Estimated by a model fitted to DFT

{"compound": "Nb3Se4(11-20)/trigonal lanthanum oxide (0001) interface", "method": "ML-r2SCAN+rVV10", "remark": "this method failed a lab check: work of separation", "interfacial work of separation [J/m^2]": 0.75}
{"compound": "cubic cadmium sulfide (110)/strontium chloride (110) interface", "method": "ML-r2SCAN+rVV10", "interfacial work of separation [J/m^2]": 0.4}
{"compound": "Ta5N6(0001)/thallium antimony telluride (0001) interface", "method": "ML-r2SCAN+rVV10", "remark": "this method failed a lab check: work of separation", "interfacial work of separation [J/m^2]": 1.57}
{"compound": "Cmcm Hf3AlN(001) on R-3m Sb(0001)", "method": "ML-r2SCAN+rVV10", "interfacial work of separation [J/m^2]": 1.74}
{"compound": "vanadium monoboride (010)/CaMg2As2(0001) interface", "method": "ML-r2SCAN+rVV10", "remark": "this method failed a lab check: work of separation", "interfacial work of separation [J/m^2]": 1.75}
{"compound": "P63/mmc Ru(10-10) on R-3m Bi2Se3(0001)", "method": "ML-r2SCAN+rVV10", "remark": "this method failed a lab check: work of separation", "interfacial work of separation [J/m^2]": 1.76}
{"compound": "Ba2PCl(0001)/BaCu2S2(101) interface", "method": "ML-r2SCAN+rVV10", "interfacial work of separation [J/m^2]": 0.44}
{"compound": "SrMg(110)/lanthanum hexaboride (111) interface", "method": "ML-r2SCAN+rVV10", "interfacial work of separation [J/m^2]": 1.36}
{"compound": "P63mc AlN(11-20) on C2/c SnNb2O6(100)", "method": "ML-r2SCAN+rVV10", "interfacial work of separation [J/m^2]": 1.2}
{"compound": "Pm-3m RbCaF3(100) on Fm-3m PbSe(100)", "method": "ML-r2SCAN+rVV10", "interfacial work of separation [J/m^2]": 0.55}
{"compound": "P63/mmc V2GaC(10-10) on P63/mmc WSe2(0001)", "method": "ML-r2SCAN+rVV10", "remark": "this method failed a lab check: work of separation", "interfacial work of separation [J/m^2]": 0.44}
{"compound": "P-6m2 TaN(10-10) on Fm-3m HfN(100)", "method": "ML-r2SCAN+rVV10", "interfacial work of separation [J/m^2]": 2.55}